Formula  Space group  Case  Theory  Remark  Result
Sr5SmZn6  Cmmm  -  ML-r2SCAN meta-GGA  -  plasma frequency 3.83 eV
amorphous Si0.58Sc0.39Al0.03Ox  -  -  an ML model of a learned potential  -  density 2.76 g/cm³
Cs3Ta3P3N11  C2/m  -  ML-r2SCAN meta-GGA  -  electronic permittivity by r2SCAN 4.85
amorphous Sb33As13Se54  -  -  ML-r2SCAN with HSE06's shift  a learned potential made the glass; this method failed a lab check  estimated Tauc gap 1.27 eV
Pm-3m HoTl(111) on P63/mmc C(0001)  -  -  ML-r2SCAN+rVV10  this method failed a lab check  work of separation 0.84 J/m²
Al3B2CoGa3In  P-1  -  ML-r2SCAN, quasi-harmonic to first order  -  mean linear thermal expansion at 300 K by r2SCAN 14.2 10⁻⁶/K
Ir4C3O2  R-3m  (0001) surface  ML-r2SCAN meta-GGA  -  work function 6.67 eV
P-3m1 ZrSe2(0001) on R-3m RbLaO2(10-14)  -  -  ML-r2SCAN+rVV10 with HSE06 band edges  -  valence offset (film less substrate) 0.16 eV